Properties predicted by machine learning (not calculations):

Q: What does ML-r²SCAN+rVV10 give for CuZn(110)/rhombohedral trifluoride-structured AlF3(10−10) (remark: this method failed a lab check)?
A: The ideal work of separation (W_sep) is 0.21 J/m².

Task: estimate the ML-r²SCAN+rVV10 result for Cu(001)/rock salt-structured VN(001) (remark: this method failed a lab check).
Answer: ideal work of separation (W_sep) 1.88 J/m²

Q: What does ML-r²SCAN+rVV10 give for Ni(001)/BN(110) (zinc blende type) (remark: this method failed a lab check)?
A: The ideal work of separation (W_sep) is 2.30 J/m².

Task: estimate the ML-r²SCAN+rVV10 result for Ni(001) on B-ended Mo2B(001) (CuAl2 structure) (remark: this method failed a lab check).
Answer: ideal work of separation (W_sep) 4.93 J/m²

Q: What does ML-r²SCAN+rVV10 give for Pd(111)/delafossite-structured PdCoO2(01−12) (remark: this method failed a lab check)?
A: The ideal work of separation (W_sep) is 2.16 J/m².

Q: What does ML-r²SCAN+rVV10 give for CuZn(110) on OsB2(210) (ruthenium diboride structure) (remark: this method failed a lab check)?
A: The ideal work of separation (W_sep) is 2.84 J/m².

Task: estimate the ML-r²SCAN+rVV10 result for Nb(110)/zircon-structured ZrSiO4(101) (remark: this method failed a lab check).
Answer: ideal work of separation (W_sep) 1.81 J/m²

Q: What does ML-r²SCAN+rVV10 give for Cd(0001)/MoSi-ended A15-structured Mo3Si(001) (remark: this method failed a lab check)?
A: The ideal work of separation (W_sep) is 2.11 J/m².

Task: estimate the ML-r²SCAN+rVV10 result for NiAl(110)/C40-structured TaSi2(11−21) (remark: this method failed a lab check).
Answer: ideal work of separation (W_sep) 3.18 J/m²

Task: estimate the ML-r²SCAN+rVV10 result for Pt3Sn(111) on B-ended ZrB2(0001) (aluminium diboride structure) (remark: this method failed a lab check).
Answer: ideal work of separation (W_sep) 3.70 J/m²

Task: estimate the ML-r²SCAN+rVV10 result for Ru(0001) on BaO-ended BaTiO3(001) (cubic perovskite structure) (remark: this method failed a lab check).
Answer: ideal work of separation (W_sep) 0.68 J/m²

Q: What does ML-r²SCAN+rVV10 give for CoAl(110)/caesium chloride-structured RuSi(110) (remark: this method failed a lab check)?
A: The ideal work of separation (W_sep) is 3.85 J/m².

Q: What does ML-r²SCAN+rVV10 give for Pb(111) on N-ended Ta2N(11−21) (ε-Fe2N structure) (remark: this method failed a lab check)?
A: The ideal work of separation (W_sep) is 0.98 J/m².

Q: What does ML-r²SCAN+rVV10 give for Fe(110)/wolframite-structured InTaO4(010) (remark: this method failed a lab check)?
A: The ideal work of separation (W_sep) is 1.98 J/m².

Task: estimate the ML-r²SCAN+rVV10 result for Nb(110)/rutile-structured MgF2(100) (remark: this method failed a lab check).
Answer: ideal work of separation (W_sep) 0.68 J/m²

Task: estimate the ML-r²SCAN+rVV10 result for Pt3Sn(111)/rutile-structured MgF2(100) (remark: this method failed a lab check).
Answer: ideal work of separation (W_sep) 0.31 J/m²